# A fitted model's guesses for known or invented materials (not first-principles results)

compound & symmetry & functional & onset of direct absorption at 10 per μm [eV] \\
\hline
K3VAs3O9N & P213 & ML-r2SCAN+U shifted to the HSE06 gap & 5.32 \\